HfCu9In2 (space group R-3m) by ML-r2SCAN meta-GGA => volume-specific absorption cross-section σ$_{abs}$/V of a small sphere in H₂O (700–1350 nm) 3.3 μm²/μm³
AgScBa (space group Cmcm) by ML-r2SCAN meta-GGA => volume-specific absorption cross-section σ$_{abs}$/V of a small sphere in H₂O (700–1350 nm) 8.1 μm²/μm³
Ca2Zn2CuGe4Pd (space group I-4m2) by ML-r2SCAN meta-GGA => volume-specific absorption cross-section σ$_{abs}$/V of a small sphere in H₂O (700–1350 nm) 7.8 μm²/μm³
Ga$_6$Ni$_6$Ge (space group Immm) by ML-r2SCAN meta-GGA => volume-specific absorption cross-section σ$_{abs}$/V of a small sphere in H₂O (700–1350 nm) 4.8 μm²/μm³
SnZnMg$_2$ (space group Amm2) by ML-r2SCAN meta-GGA => volume-specific absorption cross-section σ$_{abs}$/V of a small sphere in H₂O (700–1350 nm) 4.5 μm²/μm³
BaSr2Mg3Ga2Cu (space group I4mm) by ML-r2SCAN meta-GGA => volume-specific absorption cross-section σ$_{abs}$/V of a small sphere in H₂O (700–1350 nm) 5.9 μm²/μm³
BiNi$_{16}$Se (space group I4/mmm) by ML-r2SCAN meta-GGA => volume-specific absorption cross-section σ$_{abs}$/V of a small sphere in H₂O (700–1350 nm) 3.6 μm²/μm³
WPt2Al9 (space group P6/mmm) by ML-r2SCAN meta-GGA => volume-specific absorption cross-section σ$_{abs}$/V of a small sphere in H₂O (700–1350 nm) 3.8 μm²/μm³